Formula  Symmetry  System  Functional  Remark  Result
Cr3C2  Cmcm  C and Cr on each other's sites, charge: 0  ML-r²SCAN  -  energy to exchange two nearby atoms 6.18 eV
NbWMn4  F-43m  -  ML-r²SCAN  -  phonon-limited resistivity at 300 K 110 μΩ cm
YNaTeSe  No. 160  -  ML-r²SCAN+rVV10  -  energy of formation -1.77 eV/atom
bilayer Cd(ONa)2  -  -  ML-r²SCAN+rVV10  this method failed a lab check  work of separation 0.365 J/m²
glassy phosphorus silicon oxynitride (Si/(P+Si) = 0.22, N/(N+O) = 0.5)  -  -  ML-r²SCAN+rVV10  a learned potential made the glass  formation energy -1.56 eV/atom
Ta4CuNa3O12  No. 137  at 300 K  ML-r²SCAN  -  isotopically pure lattice thermal conductivity 2.89 W/(m K)
PdTa2N3  P-6m2  (20-21) surface  ML-r²SCAN  -  surface energy 2.14 J/m2
glassy Hf0.6Ge0.14As0.26  -  -  ML-r²SCAN+rVV10  a learned potential made the glass  density 11.58 g/cm³